Machine-learning estimates, not calculations

Crystal	Method	Remark	Result
Cu2CdGeS4(010) [Pmn21]/AgScSe2(10-12) [P-3m1]	estimated r²SCAN+rVV10	-	work of separation (WoS) 0.47 J m⁻²
TbPO4(100) [I41/amd]/RbDyO2(0001) [R-3m]	estimated r²SCAN+rVV10	-	work of separation (WoS) 0.45 J m⁻²
Pm-3m FeNi3(110) on P6/mmm SrAg5(0001)	estimated r²SCAN+rVV10	-	work of separation (WoS) 2.48 J m⁻²
Pd(111)–TaN(11−20) (ε-TaN structure) interface	estimated r²SCAN+rVV10	this method has passed no lab check, and failed one on pairs that react	interfacial cleavage energy 2.35 J m⁻²